Approximate values: calculated results with some random noise added.

Modelling the hafnium-vacancy pair (Hf(In)–V(O)) in IGZO (P2/m, no. 10, chemically ordered alloy) with approximate HSE, one finds that the (3+/+) thermodynamic transition level above the valence band edge is about 2.48 eV.
For the magnesium-sulfur pair (Mg(Si)–S(O)) in alpha-quartz silica, the (-/2-) thermodynamic transition level above the valence band edge expected from approximate r²SCAN is 3.05 eV.
For a vertical SnSe2/MoS2 heterostructure of monolayers (remark: this method failed a lab check: barrier for holes), the valence-band edge of MoS2 above that of SnSe2 at the approximate r²SCAN+rVV10 with HSE06 band edges level of theory is about 0.03 eV.
Turning to Cl as an interstitial at the interface of Ge on Si(110) (1.59×10¹⁴ per cm²) (remark: another sort of site lies lower), the approximate r²SCAN segregation energy relative to bulk germanium amounts to 0.0 eV.
Modelling a vertical SrFI/BiBrTe heterostructure of monolayers (remark: this method failed a lab check: barrier for holes) with approximate r²SCAN+rVV10 with HSE06 band edges, one finds that the valence-band edge of BiBrTe above that of SrFI is about 1.6 eV.
Here the energy of the highest saddle point for an impurity jump for Mn migration by the vacancy mechanism in TaN (P-6m2, WC-type, on Ta's site, paired with a vacancy of Ta) is given by approximate r²SCAN as about 1.89 eV.
Using approximate r²SCAN, we find that the segregation energy relative to bulk silicon for Cu as an interstitial at the interface of GaP on Si(001) (1.69×10¹⁴ per cm²) is about -0.02 eV.
The approximate r²SCAN+rVV10 with HSE06 band edges prediction for the conduction-band edge of Al2O3 above that of SrMoO4 of rhombohedral Al2O3(01-12)/SrMoO4(101) is 3.65 eV.
Within the approximate r²SCAN with HSE06 band edges approximation, the n-type SBH for YPt2 on GaP(110) (remark: this method failed its lab check) takes the value 1.05 eV.
